Co6IrSb (space group #187) by ML-r2SCAN => R at the reflectance dip 58 %
SrMg5Ni2 (space group Immm) by ML-r2SCAN => R at the reflectance dip 63 %
MoCuSn (space group #194) by ML-r2SCAN => R at the reflectance dip 42 %
Sc2MgAg (space group #38) by ML-r2SCAN => R at the reflectance dip 43 %
Ac4SbTe2S (space group #10) by ML-r2SCAN+rVV10 => R at the reflectance dip 12 %
Ir6Pd2PtRh3 (space group #71) by ML-r2SCAN => R at the reflectance dip 74 %
W3TcSi8 (space group #63) by ML-r2SCAN => R at the reflectance dip 40 %
SrPt2CaAl (space group #119) by ML-r2SCAN => R at the reflectance dip 38 %
Li10GdHfGe11 (space group P-31m) by ML-r2SCAN => R at the reflectance dip 44 %
TaNi3Mg8 (space group Cmmm) by ML-r2SCAN => R at the reflectance dip 57 %
Y2NiIr3Cu4 (space group #115) by ML-r2SCAN => R at the reflectance dip 55 %
Ca2Pt8Si (space group #38) by ML-r2SCAN => R at the reflectance dip 56 %